Crystal	Symmetry	Functional	Directionally averaged lattice thermal conductivity κl at room temperature for a monoisotopic composition (Peierls–Boltzmann equation, r2SCAN) [W/mK]
KTi3TcSn3O13	R-3	ML-r²SCAN+rVV10	4